ML-r2SCAN+rVV10 predicts that a rhombohedral KTbS2(0001)/orthorhombic IrSi(010) junction (remark: this method failed a lab check) has a work of separation W_sep of 0.39 J/m^2. ML-r2SCAN+rVV10 gives a zinc-blende ZnTe(110)/hexagonal CaIn2P2(0001) junction (remark: this method failed a lab check) a work of separation W_sep of 1.05 J/m^2. ML-r2SCAN+rVV10 gives I4/mmm TiAl3(101) on P-3m1 HfSe2(0001) (remark: this method failed a lab check) a work of separation W_sep of 0.93 J/m^2. ML-r2SCAN+rVV10 gives a hexagonal TaB2(10-12)/cubic PtP2(110) junction (remark: this method failed a lab check) a work of separation W_sep of 3.35 J/m^2. ML-r2SCAN+rVV10 predicts that Fm-3m YSe(100) on R-3m MgAl2Se4(0001), fit 2 (remark: this method failed a lab check) has a work of separation W_sep of 0.38 J/m^2. ML-r2SCAN+rVV10 predicts that a fcc Cu(111)/wurtz-stannite Cu2HgSiSe4(010) junction (remark: this method failed a lab check) has a work of separation W_sep of 1.16 J/m^2. ML-r2SCAN+rVV10 gives an orthorhombic GeS(001)/olivine-type Ca2GeO4(100) junction (remark: this method failed a lab check) a work of separation W_sep of 0.67 J/m^2. ML-r2SCAN+rVV10 gives a trigonal BaSb2O6(10-12)/rock-salt TbN(100) junction (remark: this method failed a lab check) a work of separation W_sep of 1.45 J/m^2. ML-r2SCAN+rVV10 predicts that a monoclinic Y2SiO5(20-1)/cubic Na2Se(111) junction, coincidence cell 2 (remark: this method failed a lab check) has a work of separation W_sep of 0.74 J/m^2. ML-r2SCAN+rVV10 predicts that a monoclinic Ta2O5(100)/hexagonal Ru(10-11) junction (remark: this method failed a lab check) has a work of separation W_sep of 2.05 J/m^2. ML-r2SCAN+rVV10 gives a tetragonal CuAl2(110)/hexagonal WC(10-10) junction (remark: this method failed a lab check) a work of separation W_sep of 3.55 J/m^2. ML-r2SCAN+rVV10 gives I4/mmm Ba4Sb2O(001) on C2/m In2Si2O7(110) (remark: this method failed a lab check) a work of separation W_sep of 1.05 J/m^2. ML-r2SCAN+rVV10 gives an orthorhombic Ag2BaSnSe4(001)/hexagonal Ti2AlC(0001) junction (remark: this method failed a lab check) a work of separation W_sep of 2.97 J/m^2. ML-r2SCAN+rVV10 gives a rhombohedral Zr3O(11-23)/orthorhombic SrV2O6(100) junction (remark: this method failed a lab check) a work of separation W_sep of 2.93 J/m^2. ML-r2SCAN+rVV10 predicts that a rhombohedral KPrS2(10-14)/cubic Si(100) junction, coincidence cell 3 (remark: this method failed a lab check) has a work of separation W_sep of 0.92 J/m^2. ML-r2SCAN+rVV10 gives an orthorhombic Y4C5(010)/orthorhombic NiSi(011) junction (remark: this method failed a lab check) a work of separation W_sep of 3.00 J/m^2.